Machine-learning estimates for known or invented materials:

ML-r2SCAN gives rhombohedral Al4Hf3Y7SrSi4 [R-3m] a λ_dip (reflectance) of 502 nm. ML-r2SCAN predicts that tetragonal Pd3Ni3In6Al16Nb7 [I4/mmm] has a λ_dip (reflectance) of 472 nm.